Machine-learning estimates, not calculations

Crystal & Symmetry & System & Method & Remark & Result \\
\hline
silicon & - & nearest-neighbor pair of interstitial hydrogen and a chlorine interstitial & ML-HSE06 & - & binding energy (attraction positive) for Cl_i(+1) + H_i(-1) → Cl_i–H_i(0) 1.72 eV \\
α-quartz SiO2 & - & B on Si's site next to Te on O's site & estimated HSE06 & shallow levels aren't counted & 0/-1 level, VBM-referenced 3.96 eV \\
wurtzite GaN & - & C occupying one N site adjacent to an extra O atom between lattice sites & ML-estimated HSE06 & - & binding energy, neutral complex from neutral partners 1.3 eV \\
rhombohedral LaAlO3 & - & empty Al lattice site directly beside a vacancy on the La sublattice & ML-HSE06 & - & charge-conserving binding energy for v_Al(+1) + v_La(-1) → v_Al–v_La(0) 1.35 eV \\
α-Al2O3 & R-3c & V_Al defect and an extra Ni atom between lattice sites on neighbouring sites & ML-HSE06 & - & binding energy for v_Al(-1) + Ni_i(+2) → v_Al–Ni_i(+1) 4.17 eV \\
ferroelectric orthorhombic HfO2 & - & Si on the Hf sublattice as a nearest neighbour of interstitial F & surrogate HSE06 & - & charge-neutral pair binding energy 0.88 eV \\
BeO & P63mc & interstitial titanium diffusion, wurtzite, charge +4 & ML-estimated HSE06 & - & activation energy for migration 2.27 eV \\
zinc-blende InP & - & Ga on P's site next to a vacancy of P & ML-HSE06 & shallow levels aren't counted & +1/0 level relative to the VBM 0.74 eV \\
orthorhombic Si2N2O & - & interstitial Mn atom and one K atom in an interstitial position on neighbouring sites & ML-estimated HSE06 & shallow levels aren't counted & thermodynamic charge transition level (0/-1) from the valence band 5.84 eV \\
tetragonal SrTiO3 & - & Ni interstitial carrying total charge +2 & ML-estimated r2SCAN & - & hopping barrier for long-range diffusion 1.81 eV \\
zircon-type ZrSiO4 & - & Be on Zr's site next to La on Si's site & ML-HSE06 & shallow levels aren't counted & transition level above valence band (+1/0) 0.88 eV \\
β-Si3N4 & - & complex of a C_Si substitution and a Li atom at an interstitial site & ML-HSE06 & - & binding energy (Fermi level at the valence band's top) 0.24 eV \\
GaSb & F-43m & Y on the Ga site paired with a Ga vacancy [+3], zinc-blende & ML-r2SCAN & - & energy barrier for diffusion (excluding formation) 1.89 eV \\
4H-SiC & P63mc & Mn_i-Mn_i complex & estimated HSE06 & - & binding energy for E_F pinned at the conduction band's bottom 1.21 eV \\
bixbyite Sc2O3 & - & nearest-neighbor pair of a F_i interstitial and substitutional Sn on the Sc sublattice & ML-predicted HSE06 & - & binding energy (positive if they attract) (Fermi level at the conduction band's bottom) 0.01 eV \\
Hf0.5Zr0.5O2 in hafnia's polar orthorhombic form, with Hf and Zr in alternate (001) planes & - & Lu at a Hf site beside a Ga_Hf substitution & ML-predicted HSE06 & - & neutral binding energy 0.88 eV \\